ML estimates.

ML-r2SCAN+rVV10 with HSE06 band edges predicts that a film of SrO(100) on BaCu2Se2(100) has a valence-band edge of SrO above that of BaCu2Se2 of -1.74 eV. ML-r2SCAN+rVV10 with HSE06 band edges predicts that a film of AgI(111)A on rhombohedral Al2O3(01-12), fit 2 has a valence-band edge of AgI above that of Al2O3 of 2.54 eV.